# Surrogate-model predictions for real and hypothetical materials

AgAs3Sn2 [Cc], (010) slab; an ML model of the study of adsorption in HSE06 (starting from r2SCAN+rVV10's structures); energy of adsorption of COOH from the Heyd–Scuseria–Ernzerhof (HSE06) functional: -0.45 eV
Ti3AlC2 on GaAs(001); ML-DFT-r2SCAN; interface energy per unit area: -0.79 J/m2
ordered Mg3BeTe1.5Se2S0.5 [P4_2/mmc]; ML-r2SCAN+rVV10 (remark: without LO-TO splitting); highest Γ-point phonon frequency: 495 1/cm
amorphous Si62B24Ca14 oxide; ML-r2SCAN+rVV10 (remark: a learned potential made the glass); per-atom formation energy: -2.93 eV atom⁻¹
Ag3Cs3P2 [R-3m]; ML-DFT-HSE06; optical permittivity ε_opt: 6.22
HfO8Si2Th [I-4m2], (001) slab, from the bulk band edges; ML-DFT-HSE06; E_vac − E_VBM: 8.62 eV
amorphous 49GeO2·37ZnO·14WO3; ML-DFT-r2SCAN (remark: a learned potential made the glass); static dielectric constant: 9.6
CuRh5V4 [P1]; ML-DFT-r2SCAN; ωp: 2.32 eV
Rh5TiY4 [P4/mmm], (110) slab; ML-RPBE; RPBE-calculated hydrogen adsorption energy ΔE_H*: -0.77 eV
HfO6ScSr2 [C2/m], (31-3) slab; ML-DFT-r2SCAN; WF: 6.01 eV
FeHoMg14S16 [Pmmm]; ML-DFT-HSE06 (remark: 4f levels left out); predicted energy band gap: 1.63 eV
Tl2H3C5N3O7 [P2_1/m]; ML-r2SCAN+rVV10; predicted energy band gap: 2.51 eV